Machine-learning estimates:

TeSe (P1, no. 1), evaluated at temperature T = 300 K by ML-r2SCAN+rVV10 → phonon thermal conductivity of the isotopically pure crystal 1.6 W/m-K
Bi3InW2O12 (C2/c), at 300 K by ML-r2SCAN → phonon thermal conductivity of the isotopically pure crystal 1.7 W/m-K
CsPr2TaO6 (P2_1/c, no. 14), evaluated at temperature T = 300 K by ML-r2SCAN → phonon thermal conductivity of the isotopically pure crystal 2.0 W/m-K
PtO2 (I4_1/amd, no. 141), temperature: 300 by ML-r2SCAN → κ_L (avg., isotopically pure, 300 K, r2SCAN-BTE) 106 W/m-K
NaSc2PS2 (R-3m), at 300 K by ML-r2SCAN+rVV10 → phonon thermal conductivity of the isotopically pure crystal 7 W/m-K
AgIrF5 (C2/c, no. 15), evaluated at temperature T = 300 K by ML-r2SCAN → phonon thermal conductivity of the isotopically pure crystal 1.1 W/m-K
AgY5S8 (F-43m), at 300 K by ML-r2SCAN → phonon thermal conductivity of the isotopically pure crystal 2.5 W/m-K
SrZnF4 (Pnna, no. 52), evaluated at temperature T = 300 K by ML-r2SCAN+rVV10 → phonon thermal conductivity of the isotopically pure crystal 1.8 W/m-K
KHg2InTe4 (I-42m, no. 121), evaluated at temperature T = 300 K by ML-r2SCAN+rVV10 → phonon thermal conductivity of the isotopically pure crystal 0.4 W/m-K
FrMgH3 (Pnma, no. 62) by ML-r2SCAN → κ_L (avg., isotopically pure, 300 K, r2SCAN-BTE) 2.9 W/m-K
SrCa13Al4Te10Se10 (Pmc2_1, no. 26), evaluated at temperature T = 300 K by ML-r2SCAN+rVV10 → phonon thermal conductivity of the isotopically pure crystal 1.2 W/m-K
AlGaSnSe (P2_1/m, no. 11), evaluated at temperature T = 300 K by ML-r2SCAN+rVV10 → phonon thermal conductivity of the isotopically pure crystal 6 W/m-K
LiZn2AlS4 (I-42m, no. 121) by ML-r2SCAN+rVV10 → κ_L (avg., isotopically pure, 300 K, r2SCAN-BTE) 16 W/m-K
Sr2OSe (Pmmn, no. 59) by ML-r2SCAN → κ_L (avg., isotopically pure, 300 K, r2SCAN-BTE) 4 W/m-K
Ba2Ca2SeS3 (P2_1/m, no. 11), temperature: 300 by ML-r2SCAN+rVV10 → κ_L (avg., isotopically pure, 300 K, r2SCAN-BTE) 4 W/m-K
BaIn2O4 (P6_322, no. 182), evaluated at temperature T = 300 K by ML-r2SCAN → phonon thermal conductivity of the isotopically pure crystal 2.4 W/m-K
Y3CoO6 (R-3) by ML-r2SCAN → κ_L (avg., isotopically pure, 300 K, r2SCAN-BTE) 12 W/m-K
MoSe2Te2 (P3m1, no. 156), temperature: 300 by ML-r2SCAN+rVV10 → κ_L (avg., isotopically pure, 300 K, r2SCAN-BTE) 8 W/m-K
HfSn7S16 (P2_1/c, no. 14) by ML-r2SCAN+D4 → κ_L (avg., isotopically pure, 300 K, r2SCAN-BTE) 4 W/m-K
CdGa4Sb4S (R3m, no. 160) by ML-r2SCAN+rVV10 → κ_L (avg., isotopically pure, 300 K, r2SCAN-BTE) 13 W/m-K
Ca4Al3Co3TeO12 (P-1, no. 2), evaluated at temperature T = 300 K by ML-r2SCAN → phonon thermal conductivity of the isotopically pure crystal 2.6 W/m-K
Y2OSe2 (P2_1/c, no. 14), evaluated at temperature T = 300 K by ML-r2SCAN → phonon thermal conductivity of the isotopically pure crystal 3.0 W/m-K
Ba2In3B3Se6F8 (P-43n), at 300 K by ML-r2SCAN → phonon thermal conductivity of the isotopically pure crystal 0.7 W/m-K
Pr12Ho8Se5S10O20 (P-1), at 300 K by ML-r2SCAN → phonon thermal conductivity of the isotopically pure crystal 3 W/m-K